ML-r2SCAN+rVV10 predicts that Cu2Si8Ni16Pd3Au (space group Amm2) has a rigidity modulus of 75 GPa.
ML-r²SCAN gives NaLaZnWO6 (space group P21) a rigidity modulus of 59 GPa.
ML-r²SCAN predicts that the strontium neptunium nitride Sr5NpN5 (space group C2) has a rigidity modulus of 34.2 GPa.
ML-r2SCAN+U predicts that Cd2NiO4 (space group C2/m) has a rigidity modulus of 40.0 GPa.
ML-r²SCAN gives intermetallic Hf10Ni2Ru3 (space group C2/m) a rigidity modulus of 57 GPa.
ML-r²SCAN gives ordered Rb0.875Li0.125Si (space group Pa-3) a rigidity modulus of 8.1 GPa.
ML-r²SCAN predicts that intermetallic Mg7Pt2Y2 (space group Imm2) has a rigidity modulus of 25.5 GPa.
ML-r²SCAN predicts that intermetallic CaPt4Ga2 (space group P42/mnm) has a rigidity modulus of 48.2 GPa.
ML-r²SCAN gives Mn4V3Ga5Co5Ge6 (space group R3m) a rigidity modulus of 67 GPa.
ML-r²SCAN predicts that the scandium nitride Sc2N (space group P63/mmc) has a rigidity modulus of 58 GPa.
ML-r²SCAN predicts that Ga3Cu2Si4Ge4Pd3 (space group P42mc) has a rigidity modulus of 33.8 GPa.
ML-r²SCAN gives the magnesium cobalt boride MgCo2B2 (space group I4/mmm) a rigidity modulus of 118 GPa.
ML-r²SCAN predicts that Ag21Mo11Se2S42 (space group C2) has a rigidity modulus of 7.9 GPa.
ML-r²SCAN gives the barium aluminum silicide Ba2AlSi (space group Amm2) a rigidity modulus of 18.1 GPa.
ML-r²SCAN gives CeNiIn (space group P-62m) a rigidity modulus of 32.8 GPa.
ML-r²SCAN predicts that intermetallic ScMg31 (space group Pm-3m) has a rigidity modulus of 22.4 GPa.
ML-r²SCAN predicts that intermetallic KAg2Mg3 (space group P6/mmm) has a rigidity modulus of 16.7 GPa.
ML-r²SCAN predicts that intermetallic Ca3Rh4Sn4 (space group I-43m) has a rigidity modulus of 28.5 GPa.
ML-r²SCAN gives VIn6MoS8 (space group R-3m) a rigidity modulus of 27.0 GPa.
ML-r²SCAN predicts that the zinc aluminum oxide ZnAl4O7 (space group C2/c) has a rigidity modulus of 52 GPa.
ML-r²SCAN gives intermetallic MgLaSrZn (space group P4mm) a rigidity modulus of 18.9 GPa.
ML-r2SCAN+U+rVV10 gives MnCuSe4O10 (space group P21/c) a rigidity modulus of 21.1 GPa.
ML-r2SCAN+rVV10 gives CaCdSiS4 (space group Pnnm) a rigidity modulus of 20.3 GPa.
ML-r²SCAN gives Ca2NTe (space group P4/nmm) a rigidity modulus of 22.5 GPa.